Values estimated by a neural network for materials that may not exist (not calculations):

Sr3YGe4Ru2 [R3, no. 146] | ML-r2SCAN | predicted Eg 0.00 eV
U2TcN2 [I4/mmm, no. 139] | ML-r2SCAN | predicted Eg 0.00 eV
Cr2ScTi [P-6m2, no. 187] | ML-r2SCAN | predicted Eg 0.00 eV
TaGe4B8Se3 [Immm, no. 71] | ML-r2SCAN | predicted Eg 0.00 eV
Cs2Cu2MnTe4 [C2/m] | ML-r2SCAN+rVV10 | predicted Eg 0.00 eV
Sr4YZn5 [P4/mmm, no. 123] | ML-r2SCAN | predicted Eg 0.00 eV
SrF (strontium monofluoride) [Pbcm, no. 57] | ML-r2SCAN+rVV10 | predicted Eg 0.00 eV
KSbTe2 [Fd-3m, no. 227] | ML-r2SCAN+rVV10 | predicted Eg 1.20 eV